Estimates, from a fitted model

compound | ML-estimated band gap [eV]
rhombohedral K0.25Na0.75ZnP3O9 (R32, no. 155) | 6.7
ScPOS2 | 2.5
SmCu2.82Ni0.18S3 | 1.5
KGaS2 | 3.7
hexagonal Zn2Mo3Se8 (P63mc, no. 186) | 1.0
AsClCu6O5 | 2.1
Ca2B6H4O13 | 7.1
NiI1.96Br0.04 | 2.1